Estimates only: a machine-learned model predicted what each named method would give, and no value below is a calculation or measurement. Some random noise has been added.

Entry for substitutional Re on the Ge site next to Ru in an interstitial position in zinc blende Si₀.₅Ge₀.₅ (No. 216, an ordered alloy): estimated DFT-HSE06 complex binding energy for neutral defects (positive means attraction) = 2.0 eV.
For reference, the estimated DFT-HSE06 E$_{bind}$ (isolated defects minus complex) for neutral defects for a Sn substitutional next to a F substitutional in diamond-cubic germanium (Fd$\bar{3}$m, #227) is 1.0 eV.
Within estimated DFT-HSE06, the vacancy-dopant cluster binding energy (amount by which the neutral cluster lies below all its isolated neutral parts) for a dopant-vacancy complex of composition SP2V in diamond-cubic germanium comes to 5.6 eV.
The estimated DFT-HSE06 functional places the binding energy (positive if they attract) (between neutral defects) for the N-Zr pair (N_{Si}–Zr_{Si}) in zincblende SiGe (an ordered alloy) at about 0.84 eV.
For the total association energy (energy released when the vacancy and all dopants come together, all species neutral) for a complex of one vacancy and two In and one Al on adjoining lattice sites in diamond cubic Si (Fd-3m), the estimated DFT-HSE06 value is 5.0 eV.
For the E$_{bind}$ (> 0 is attractive) for neutral pair from neutral constituents of a manganese–hafnium defect pair (MnGe–HfGe) in Ge, estimated DFT-HSE06 yields 1.51 eV.
The estimated DFT-HSE06 value of the pair binding energy (neutral pair from neutral constituents, isolated defects minus complex) for a defect pair of chromium on a lattice site and chlorine on a lattice site in α-Ge is 1.6 eV.
Estimated DFT-HSE06 | the complex formed when an extra palladium atom between lattice sites joins the vacancy-dopant cluster As2V in Si | interstitial trapping energy (energy before capture minus energy after, neutral charge states throughout) | about 3.14 eV
We report the estimated DFT-HSE06 binding energy of the complex (energy released on pairing) for neutral defects for a Bi_Ge-Cᵢ pair in germanium (Ge) as 0.5 eV.
